Br in Ti at 850 K | ML-r2SCAN meta-GGA | free energy of segregation to grain boundaries: -0.53 eV
GaSe2 (space group Pm) | ML-GW (G₀W₀@r²SCAN) | predicted band gap: 1.54 eV
MoS2(0001) (P6_3/mmc) with a TmTl(110) (Pm-3m) overlayer | ML-r²SCAN+rVV10 with HSE06 band edges (remark: this method failed a lab check; 4f levels left out) | electron barrier: 0.45 eV
AgH2PO3 (space group Pna2_1) | ML-r2SCAN meta-GGA | static dielectric constant: 6.20
Al2O3(100) (C2/m) with a PbSe(100) (Fm-3m) overlayer | ML-r²SCAN+rVV10 with HSE06 band edges | valence offset (film less substrate): 3.27 eV
β-(Al0.375Ga0.625)2O3/β-Al0.5In0.25Ga1.25O3 heterojunction, (010) orientation, at the in-plane lattice constant of β-Al0.5Ga1.5O3 | an ML model of a dielectric-dependent hybrid + spin-orbit coupling (remark: this method failed a lab check) | hole barrier from the first layer into the second: -0.10 eV
huntite-type YSc3(BO3)4 | ML-r2SCAN meta-GGA (remark: without LO-TO splitting) | highest zone-center phonon frequency: 1295 cm-1
Zr5Te4 (space group I4/m), (110) surface | ML-BEEF-vdW, on RPBE's structures | adsorption energy of H by BEEF-vdW: -0.46 eV
Hf2PS2 (space group P6_3/mmc) | ML-r2SCAN meta-GGA | shear modulus: 25.7 GPa
Pb(111)/VB(101) | ML-r²SCAN+rVV10 (remark: this method failed a lab check) | work of separation: 1.82 J/m²
P-43m Cu3TaSe4(110) on P4/nmm BiOF(001) | ML-r²SCAN+rVV10 with HSE06 band edges | valence offset (film less substrate): 2.81 eV
P-3m1 SrZn2P2(0001) on I4/mmm Na2MnO2(001) | ML-r²SCAN+rVV10 (remark: this method failed a lab check) | work of separation: 0.77 J/m²
Ba3SrGa2As2O12 (space group C2) | ML-r2SCAN meta-GGA | predicted band gap: 1.78 eV
amorphous Si54Mg26Ta20 oxynitride with 23% N | an ML model of a learned potential | density: 3.95 g/cm³
a-Te0.68Hf0.16S0.16 | ML-r2SCAN meta-GGA (remark: a learned potential made the glass) | static dielectric constant: 27.4
a-Sn0.63W0.22Ga0.15Ox | ML-r²SCAN+rVV10 (remark: a learned potential made the glass) | Young's modulus: 101 GPa